Every entry in this file is a machine-learned estimate of what the listed functional would return, not a calculated or measured result. Some random noise has been added.

Checked the estimated DFT-HSE06 pair binding energy for neutral defects (positive means attraction) for a Sc substitutional on Ce next to a Ru substitutional on Ce in ceria (CeO2) and got about 0.3 eV.
With exchange and correlation described by estimated DFT-HSE06, the E$_{bind}$ (> 0 is attractive) for neutral defects for Li on In's site next to interstitial Li in InGaZnO4 (P2/m, an ordered alloy) is 3.68 eV.
Estimated DFT-HSE06 predicts the Eb (neutral pair from neutral constituents, energy cost of separating the pair) for substitutional vanadium on the Si site adjacent to Fe in an interstitial position in zinc-blende SiC to be 1.8 eV.
As for an adsorbed Ag atom immediately neighbouring a single N adatom in WS2 monolayer, the pair dissociation energy (energy needed to split the neutral pair into isolated neutral defects) with estimated DFT-HSE06 comes out at about 1.26 eV.
What does estimated DFT-HSE06 give for the binding energy of the complex (positive = bound) for neutral defects of P on Si's site next to interstitial Ru in 4H-SiC (P63mc)? 1.3 eV.
If estimated DFT-HSE06 is used for the Si–Cl complex (SiAl–ClN) in AlN, the resulting binding energy (neutral pair from neutral constituents, positive if bound) is 1.0 eV.
For the pairing energy (isolated defects minus complex) for neutral defects of Nb on Ga's site next to interstitial Zn in wurtzite GaN (P63mc), estimated DFT-HSE06 yields 0.2 eV.
For the pair binding energy (neutral pair from neutral constituents, > 0 is attractive) for the (Au_i–Vac_Te) defect complex in cubic CdTe, the estimated DFT-HSE06 value is 2.07 eV.
Within estimated DFT-HSE06, the E_bind for neutral pair from neutral constituents (energy cost of separating the pair) for interstitial Fe next to interstitial Nb in zinc-blende InP (F-43m) comes to 2.0 eV.
This section concerns interstitial vanadium next to interstitial W in CuAu-I ordered InGaAs2 (P-4m2, an ordered alloy), whose binding energy (positive if they attract) (between neutral defects) in estimated DFT-HSE06 is 1.91 eV.
For interstitial Fe next to interstitial Ti in wurtzite GaN (P63mc), the association energy (> 0 is attractive) for neutral defects expected from estimated DFT-HSE06 is 1.3 eV.
Within estimated DFT-HSE06, the binding energy (positive if they attract) (between neutral defects) for a complex of a vanadium dopant on a Zr site and a Zr self-interstitial in zircon-type ZrSiO4 comes to about 3.46 eV.
Here the association energy (neutral defects, positive means attraction) for the Co_Cd-Ni_i complex in zinc-blende CdTe (F-43m) is given by estimated DFT-HSE06 as about 1.1 eV.
For reference, the estimated DFT-HSE06 association energy for neutral pair from neutral constituents (positive = bound) for Mg on Zr's site next to P on Zr's site in HfZrO4 (Pc, an ordered alloy) is 5.32 eV.
With exchange and correlation described by estimated DFT-HSE06, the binding energy of the complex (energy cost of separating the pair) for neutral defects for Na on Si's site next to Pt on N's site in Si2N2O (Cmc21) is about 5.5 eV.
The table lists the estimated DFT-HSE06 binding energy (positive if they attract) (between neutral defects) for Bi on Zn's site next to P on Te's site in ZnTe (F-43m) as 2.41 eV.
